Estimated by a model fitted to DFT

film of ScAl3(110) on Ta2Te3(20-1) by surrogate r²SCAN+rVV10 -> ideal work of separation 0.96 J m-2
film of Lu(0001) on Cs2GeF6(110) by surrogate r²SCAN+rVV10 (remark: this method failed a lab check: work of separation) -> ideal work of separation 0.85 J m-2
P4/mmm CoPt(001) on Fm-3m CoSi2(111) by surrogate r²SCAN+rVV10 -> ideal work of separation 3.97 J m-2
Pm-3m MgAu(100) on Pm-3m TiIr3(100) by surrogate r²SCAN+rVV10 -> ideal work of separation 3.52 J m-2